Surrogate-model predictions

Task: estimate the estimated HSE06 result for C occupying one P site immediately neighbouring the Ni interstitial in zinc-blende GaP (F-43m) (remark: shallow levels aren't counted).
Answer: +1/0 thermodynamic level (from VBM) 0.42 eV

Task: estimate the ML-estimated HSE06 result for Be on Y's site next to Mg on Y's site in bixbyite Y2O3 (remark: shallow levels aren't counted).
Answer: transition level for +1/0 relative to the VBM 1.08 eV

Q: What does ML-estimated HSE06 give for a Mn interstitial beside S at a C site in 4H-SiC (remark: shallow levels aren't counted)?
A: The energy of the +2/+1 transition above the valence band top is 1.6 eV.

Task: estimate the surrogate HSE06 result for one C atom in an interstitial position with one Si atom in place of a host In atom as its nearest neighbour in zinc-blende InP (F-43m) (remark: shallow levels aren't counted).
Answer: thermodynamic +3/+1 level above the valence band 0.14 eV

Q: What does ML-estimated HSE06 give for the Hf_Zr substitutional defect adjacent to In substituting for Zr in monoclinic ZrO2 (remark: shallow levels aren't counted)?
A: The thermodynamic +1/0 level above the valence band is 0.41 eV.

Q: What does estimated HSE06 give for one Hf atom in place of a host Si atom with the Sr-on-Si substitution as its nearest neighbour in beta-Si3N4 (P63/m) (remark: shallow levels aren't counted)?
A: The -1/-2 level relative to the VBM is 2.21 eV.

Task: estimate the ML-estimated HSE06 result for Nb replacing a Mg atom next to interstitial N in MgO (Fm-3m) (remark: shallow levels aren't counted).
Answer: E(+4/+3) − E_VBM 0.61 eV

Q: What does ML-estimated HSE06 give for the Li interstitial immediately neighbouring the V_Zn defect in zinc-blende ZnS (remark: shallow levels aren't counted)?
A: The energy of the +1/-1 transition above the valence band top is 0.37 eV.

Q: What does ML-predicted HSE06 give for Si on the Al sublattice paired with interstitial Cr at nearest-neighbour distance in α-Al2O3 (remark: shallow levels aren't counted)?
A: The transition level for -2/-3 relative to the VBM is 7.76 eV.

Q: What does ML-HSE06 give for H at an interstitial site next to Zn substituting for Sc in bixbyite Sc2O3 (remark: shallow levels aren't counted)?
A: The ε(+2/+1) referenced to the valence band edge is 0.41 eV.

Task: estimate the ML-estimated HSE06 result for copper replacing a titanium atom next to a copper interstitial in anatase (TiO2) (remark: shallow levels aren't counted).
Answer: -1/-2 level, VBM-referenced 2.56 eV

Task: estimate the ML-predicted HSE06 result for the nearest-neighbour configuration of the Zr-on-Si substitution and the N_i defect in α-quartz SiO2 (remark: shallow levels aren't counted).
Answer: ε(0/-1) − E_V 3.77 eV

Q: What does ML-estimated HSE06 give for the Li_Zn-Na_Zn pair in InGaZnO4 (P2/m) (an ordered alloy) (remark: shallow levels aren't counted)?
A: The -1/-2 thermodynamic level (from VBM) is 1.22 eV.

Task: estimate the ML-estimated HSE06 result for Cu on Ga's site next to Hf on Ga's site in wurtzite GaN (P63mc) (remark: shallow levels aren't counted).
Answer: ε(+1/0) above the valence band maximum 0.25 eV

Q: What does ML-predicted HSE06 give for the first-neighbour pair formed by substitutional Ba on the B site and one Ba atom in place of a host B atom in cubic BAs (remark: shallow levels aren't counted)?
A: The transition level above valence band (-1/-2) is 1.59 eV.

Task: estimate the ML-estimated HSE06 result for a nearest-neighbor pair of a K interstitial and As in place of one Si atom in zinc-blende SiGe (F-43m) (an ordered alloy) (remark: shallow levels aren't counted).
Answer: transition level above valence band (+2/0) 0.88 eV

Q: What does estimated HSE06 give for one Hf atom in place of a host W atom with a vacant W site as its nearest neighbour in 2H-WS2 (remark: shallow levels aren't counted)?
A: The thermodynamic charge transition level (-1/-2) from the valence band is 0.65 eV.

Task: estimate the surrogate HSE06 result for Sr at a site normally held by W with the F_Se substitutional defect as its nearest neighbour in 2H-WSe2 (P63/mmc) (remark: shallow levels aren't counted).
Answer: location of ε(0/-1) above the valence band edge 0.48 eV

Q: What does estimated HSE06 give for a complex of a carbon atom occupying an oxygen site and potassium on the titanium site in tetragonal SrTiO3 (remark: shallow levels aren't counted)?
A: The transition level for -1/-2 relative to the VBM is 2.88 eV.

Task: estimate the ML-estimated HSE06 result for the In_Hf-F_i complex in HfO2 (Pca21) (remark: shallow levels aren't counted).
Answer: E(+1/0) − E_VBM 0.67 eV

Task: estimate the ML-estimated HSE06 result for Y on Zr's site next to Zr on Hf's site in HfZrO4 (Pc) (an ordered alloy) (remark: shallow levels aren't counted).
Answer: 0/-1 thermodynamic level (from VBM) 0.6 eV

Task: estimate the ML-HSE06 result for B on La's site next to W on La's site in A-La2O3 (remark: shallow levels aren't counted).
Answer: transition level above valence band (-1/-3) 4.56 eV

Q: What does ML-predicted HSE06 give for W occupying one Ga site in the first coordination shell of Mg substituting for Ga in β-Ga2O3 (C2/m) (remark: shallow levels aren't counted)?
A: The 0/-1 level relative to the VBM is 3.98 eV.

Q: What does ML-estimated HSE06 give for the Si_Be substitutional defect directly beside the Cl-on-O substitution in wurtzite BeO (remark: shallow levels aren't counted)?
A: The -1/-3 level relative to the VBM is 8.59 eV.